Estimates for ideal, clean interfaces

We ran ML-estimated r2SCAN+rVV10 on the B2 TlCl(110)/bixbyite Gd$_{2}$O$_{3}$(110) interface and found that its ideal work of separation (W$_{sep}$) is 1.01 J/m².

When the tetragonal Y$_{2}$BiO$_{2}$(101)/cubic RuAl(110) interface is calculated with ML-estimated r2SCAN+rVV10, the ideal work of separation (W$_{sep}$) is 1.66 J/m².

We ran ML-estimated r2SCAN+rVV10 on the cubic LaSb(100)/orthorhombic Ag$_{2}$GeO$_{3}$(001) interface (remark: this method failed a lab check: work of separation) and found that its ideal work of separation (W$_{sep}$) is 1.83 J/m².

We ran ML-estimated r2SCAN+rVV10 on the cubic SrTl(100)/hexagonal MoS$_{2}$(0001) interface (remark: this method failed a lab check: work of separation) and found that its ideal work of separation (W$_{sep}$) is 1.45 J/m².

When the tetragonal Pd$_{4}$S(110)/fcc Cu(111) interface is calculated with ML-estimated r2SCAN+rVV10, the ideal work of separation (W$_{sep}$) is 3.24 J/m².

We ran ML-estimated r2SCAN+rVV10 on I41/amd YSi2(001) on Pm-3m AuZn(111) and found that its ideal work of separation (W$_{sep}$) is 2.18 J/m².

We ran ML-estimated r2SCAN+rVV10 on R-3m PdCoO2(01-15) on P63/mmc Co(0001) and found that its ideal work of separation (W$_{sep}$) is 2.37 J/m².

When the rhombohedral PtTe(0001)/rhombohedral PdCoO$_{2}$(01$\bar{1}$2) interface is calculated with ML-estimated r2SCAN+rVV10, the ideal work of separation (W$_{sep}$) is 0.83 J/m².

When the hexagonal Ru(10$\bar{1}$0)/fcc Cu(100) interface is calculated with ML-estimated r2SCAN+rVV10, the ideal work of separation (W$_{sep}$) is 3.94 J/m².

We ran ML-estimated r2SCAN+rVV10 on the face-centered cubic Pt(110)/orthorhombic InGaN$_{2}$(100) [wurtzite (11-20)] interface (remark: this method failed a lab check: work of separation) and found that its ideal work of separation (W$_{sep}$) is 2.8 J/m².

When the orthorhombic V$_{3}$B$_{4}$(001)/MgCu2-type YNi$_{2}$(111) interface is calculated with ML-estimated r2SCAN+rVV10, the ideal work of separation (W$_{sep}$) is 3.62 J/m².

When the hexagonal NiAs(10$\bar{1}$1)/tetragonal Th$_{2}$N$_{2}$Te(101) interface is calculated with ML-estimated r2SCAN+rVV10 (remark: this method failed a lab check: work of separation), the ideal work of separation (W$_{sep}$) is 1.49 J/m².

When Pm-3m YB6(110) on P3121 BaZnO2(10-12) is calculated with ML-estimated r2SCAN+rVV10 (remark: this method failed a lab check: work of separation), the ideal work of separation (W$_{sep}$) is 2.13 J/m².

When the tetragonal CoPt(001)/inverse perovskite K$_{3}$AuO(110) interface is calculated with ML-estimated r2SCAN+rVV10 (remark: this method failed a lab check: work of separation), the ideal work of separation (W$_{sep}$) is 0.59 J/m².

We ran ML-estimated r2SCAN+rVV10 on the tetragonal WSi$_{2}$(001)/cubic YB$_{12}$(100) interface and found that its ideal work of separation (W$_{sep}$) is 3.21 J/m².

We ran ML-estimated r2SCAN+rVV10 on Fm-3m Pt(111) on I-42d CaGeN2(100) (remark: this method failed a lab check: work of separation) and found that its ideal work of separation (W$_{sep}$) is 2.81 J/m².

We ran ML-estimated r2SCAN+rVV10 on the Fe2P-type Pd$_{2}$Si(11$\bar{2}$1)/trigonal Ta$_{2}$C(01$\bar{1}$1) interface and found that its ideal work of separation (W$_{sep}$) is 3.46 J/m².

When the orthorhombic PtGe(101)/hexagonal Sr(0001) interface is calculated with ML-estimated r2SCAN+rVV10, the ideal work of separation (W$_{sep}$) is 2.29 J/m².

When the cubic InSb(110)/Nowotny–Juza LiZnP(110) interface is calculated with ML-estimated r2SCAN+rVV10, the ideal work of separation (W$_{sep}$) is 0.53 J/m².

We ran ML-estimated r2SCAN+rVV10 on the tetragonal Hf$_{5}$Te$_{4}$(110)/cubic SnTe(110) interface (remark: this method failed a lab check: work of separation) and found that its ideal work of separation (W$_{sep}$) is 0.66 J/m².

We ran ML-estimated r2SCAN+rVV10 on the tetragonal CuAl$_{2}$(110)/cubic TiNiSn(110) interface (remark: this method failed a lab check: work of separation) and found that its ideal work of separation (W$_{sep}$) is 2.77 J/m².

When the orthorhombic PtGe$_{2}$(101)/orthorhombic GeSe(100) interface is calculated with ML-estimated r2SCAN+rVV10 (remark: this method failed a lab check: work of separation), the ideal work of separation (W$_{sep}$) is 0.71 J/m².

We ran ML-estimated r2SCAN+rVV10 on Fm-3m Pt(111) on P4/nmm BaHI(001) (remark: this method failed a lab check: work of separation) and found that its ideal work of separation (W$_{sep}$) is 0.81 J/m².

We ran ML-estimated r2SCAN+rVV10 on the hexagonal WSe$_{2}$(0001)/rhombohedral BaTiF$_{6}$(11$\bar{2}$0) interface and found that its ideal work of separation (W$_{sep}$) is 0.23 J/m².